Neural-network predictions for known or invented materials

crystal, symmetry, system, functional, E_form [eV]
tetragonal F2NiRhSr, P4/nmm, "neutral vacant Rh site, Rh-rich", ML-r2SCAN meta-GGA, 0.41
tetragonal Ca2HfO4, P4122, "neutral vacant O site, O-rich", ML-r2SCAN meta-GGA, 6.99